Estimates for ideal, clean interfaces

We ran ML-estimated r2SCAN+rVV10 on the L12 ScRh$_3$(100)/simple cubic polonium(100) interface and found that its work of separation is 2.3 J/m².